Surrogate-model predictions

- hexagonal SrPd$_{5}$ (10-10)/tetragonal MnO$_{2}$ (101): ML-r2SCAN+rVV10 (remark: this method failed a lab check: work of separation) work per unit area to separate the interface into two free surfaces 2.45 J m-2
- cubic NaCl (110)/orthorhombic LaScO$_{3}$ (001): ML-r2SCAN+rVV10 work per unit area to separate the interface into two free surfaces 1.04 J m-2